Estimates from a network trained on simulations for real and hypothetical materials (not simulated directly):

| Crystal | Symmetry | Functional | Valence spin splitting coefficient α [eV Å] |
|---|---|---|---|
| Na2UO2Br4 | P21/c | ML-r2SCAN + SOC | 0.0000 |
| Al2 Ca1 O6 Se1 | Pnc2, orthorhombic | ML-r2SCAN + SOC | 0.0593 |
| Ac1 F1 Tl1 | R-3m, rhombohedral | ML-r2SCAN + SOC | 0.0000 |
| ordered AlSb0.5P0.5 | I-42d, tetragonal | ML-r2SCAN + SOC | 0.1096 |
| Cu1 La4 O7 | C2/m, monoclinic | ML-r2SCAN + SOC | 0.0000 |
| F6 Fr1 K1 Te1 | P-1, triclinic | ML-r2SCAN + SOC | 0.0000 |
| ordered Sr0.5Ca0.5S | P63/mmc, hexagonal | ML-r2SCAN + SOC | 0.0000 |
| B6H22N2O6P2 | P21/c | ML-r2SCAN + SOC | 0.0000 |
| Gd1 O13 Pb4 Sb3 | R3m, rhombohedral | ML-r2SCAN + SOC | 0.0960 |
| O5 Si1 Sn1 Zn1 | Pnma, orthorhombic | ML-r2SCAN + SOC | 0.0000 |
| Br3 Cl3 Na8 O1 | R-3m, rhombohedral | ML-r2SCAN + SOC | 0.0000 |
| Ag1 Cs1 Rb2 Se2 | Ibam, orthorhombic | ML-r2SCAN + SOC | 0.0000 |
| Fr2 K4 O5 Zn2 | C2/m, monoclinic | ML-r2SCAN + SOC | 0.0000 |
| Sr3In2P4 | C2/c | ML-r2SCAN + SOC | 0.0000 |
| B30 H16 N4 | P-1, triclinic | ML-r2SCAN + SOC | 0.0000 |
| barium indium tantalate (Ba2InTaO6) | C2/m, monoclinic | ML-r2SCAN + SOC | 0.0000 |
| Cs8 Li8 O24 Sn7 Ti1 | P-1, triclinic | ML-r2SCAN + SOC | 0.0000 |
| Ba2V2O7 | Imma | ML-r2SCAN + SOC | 0.0000 |
| F5 Rb1 Zr1 | P21/c, monoclinic | ML-r2SCAN + SOC | 0.0000 |
| Ga1 Ge1 La1 O5 | P21, monoclinic | ML-r2SCAN + SOC | 0.0922 |
| Cu3 O3 Y1 | P-31m, trigonal | ML-r2SCAN + SOC | 0.0000 |
| Ag1 Cl6 Cs1 Tc1 | P-31c, trigonal | ML-r2SCAN + SOC | 0.0000 |
| S9H18ClN | P21 | ML-r2SCAN + SOC | 0.0870 |
| As1 Fr3 P2 S6 Se3 | P21, monoclinic | ML-r2SCAN + SOC | 0.1096 |
| CaHg2SeO6 | R-3 | ML-r2SCAN + SOC | 0.0000 |
| Br8 Cd3 Sr1 | I4/mmm, tetragonal | ML-r2SCAN + SOC | 0.0000 |
| ZnHCl | Cmmm | ML-r2SCAN + SOC | 0.0000 |
| RaTiN2 | P63/mmc | ML-r2SCAN + SOC | 0.0000 |
| Ag1 Ge1 Te7 Y3 | P63, hexagonal | ML-r2SCAN + SOC | 0.4685 |
| Br8 Cs1 Ga2 Na1 | R-3, rhombohedral | ML-r2SCAN + SOC | 0.0000 |
| Ag1 F4 Y1 | Pnma, orthorhombic | ML-r2SCAN + SOC | 0.0000 |
| C20H30Cs2N2O12 | P-1, triclinic | ML-r2SCAN + SOC | 0.0000 |